Machine-learning estimates, not calculations

Calculations on P42/n Zr3Ge(100) on I4/mmm Sr3Ti2O7(001) with ML-estimated r²SCAN+rVV10 (remark: this method failed a lab check: work of separation) yield a work of separation W$_{sep}$ of 2.1 J/m^2. Calculations on iridium(111) bonded to Ta-terminated ditantalum boride (001) (CuAl2 type) with ML-estimated r²SCAN+rVV10 (remark: this method has passed no lab check, and failed one on pairs that react) yield a work of separation W$_{sep}$ of 6.14 J/m^2. With ML-estimated r²SCAN+rVV10, we obtain for NbPd$_{3}$(001) covered by LaPd$_{3}$(100) a work of separation W$_{sep}$ of 4.55 J/m^2. With ML-estimated r²SCAN+rVV10, we obtain for AlGaAs$_{2}$(001) [zincblende (100)] covered by MgMoN$_{2}$(10-12) a work of separation W$_{sep}$ of 1.2 J/m^2. With ML-estimated r²SCAN+rVV10, we obtain for Pm-3m TmAu(110) on Fddd RuGa2(111) (remark: this method failed a lab check: work of separation) a work of separation W$_{sep}$ of 2.57 J/m^2. With ML-estimated r²SCAN+rVV10, we obtain for magnesium tungstate (11-1) covered by zirconium carbide (100) (remark: this method failed a lab check: work of separation) a work of separation W$_{sep}$ of 1.51 J/m^2. Calculations on Fm-3m ThSe(100) on Fm-3m CsF(100) with ML-estimated r²SCAN+rVV10 (remark: this method failed a lab check: work of separation) yield a work of separation W$_{sep}$ of 0.72 J/m^2. With ML-estimated r²SCAN+rVV10, we obtain for Fm-3m Ca(110) on Fd-3m Lu2Ti2O7(110) (remark: this method failed a lab check: work of separation) a work of separation W$_{sep}$ of 1.45 J/m^2.